Estimated by a model fitted to DFT

ML-predicted HSE predicts that a defect pair of Ga-site Be and Ga-site Ta in zinc-blende GaP has an association energy for Fermi level at the valence band maximum (energy cost of separating the pair) of 0.66 eV.

surrogate HSE predicts that a defect pair of La-site Ge and La-site Hf in rhombohedral perovskite AlLaO3 has an association energy for neutral defects (energy cost of separating the pair) of 2.08 eV.

estimated HSE predicts that a defect pair of Ga-site P and the O interstitial in wurtzite GaN has an association energy for Fermi level at the valence band maximum (energy cost of separating the pair) of 0.08 eV.

surrogate HSE predicts that Al on C's site next to interstitial K in C [Fd-3m] has an association energy for Fermi level at the valence band maximum (energy cost of separating the pair) of 0.76 eV.

ML-predicted HSE gives a defect pair of Si-site F and Si-site Mg in 4H-SiC [No. 186] an association energy for F_Si[+2] + Mg_Si[0] -> (F_Si-Mg_Si)[+2] (energy cost of separating the pair) of 1.93 eV.

ML-predicted HSE gives a defect pair of O-site I and In-site Sr in ZnGaInO4 [No. 10] (long-range-ordered alloy) an association energy for I_O[+2] + Sr_In[0] -> (I_O-Sr_In)[+2] (energy cost of separating the pair) of 1.32 eV.

ML-estimated HSE gives Sc on B's site next to Zr on B's site in BN [F-43m] an association energy for Sc_B[0] + Zr_B[-1] -> (Sc_B-Zr_B)[-1] (energy cost of separating the pair) of 0.86 eV.

estimated HSE predicts that a defect pair of Ga-site Be and As-site P in zinc-blende GaAs has an association energy for Be_Ga[-1] + P_As[0] -> (Be_Ga-P_As)[-1] (energy cost of separating the pair) of -0.01 eV.

ML-HSE gives a defect pair of Hf-site Re and Zr-site Ti in ordered Hf0.5Zr0.5O2 [No. 7] (long-range-ordered alloy) an association energy for Re_Hf[-2] + Ti_Zr[-1] -> (Re_Hf-Ti_Zr)[-3] (energy cost of separating the pair) of 0 eV.

ML-predicted HSE gives a defect pair of Ga on a lattice site and O on a lattice site in diamond-cubic Ge an association energy for Ga_Ge[-1] + O_Ge[0] -> (Ga_Ge-O_Ge)[-1] (energy cost of separating the pair) of 0.73 eV.

estimated HSE predicts that Ti on Hf's site next to interstitial H in monoclinic HfO2 [P21/c] has an association energy for neutral defects (energy cost of separating the pair) of 2.28 eV.

surrogate HSE predicts that a defect pair of Nb on a lattice site and the Cu interstitial in Si-I has an association energy for Fermi level in the middle of the gap (energy cost of separating the pair) of 0.01 eV.

ML-predicted HSE gives a defect pair of O-site F and the Ni interstitial in monoclinic Ga2O3 an association energy for Fermi level at the conduction band minimum (energy cost of separating the pair) of 0.21 eV.

ML-predicted HSE gives a defect pair of Zn-site Ni and Zn-site Si in wurtzite ZnO an association energy for Fermi level at the valence band maximum (energy cost of separating the pair) of -0.45 eV.

estimated HSE gives a defect pair of Cd-site Mn and the Na interstitial in zinc-blende CdTe [No. 216] an association energy for Mn_Cd[-1] + Na_i[+1] -> (Mn_Cd-Na_i)[0] (energy cost of separating the pair) of 0.47 eV.

surrogate HSE gives a defect pair of Sc-site Zn and Sc-site Zn in cubic Sc2O3 an association energy for neutral defects (energy cost of separating the pair) of 0.92 eV.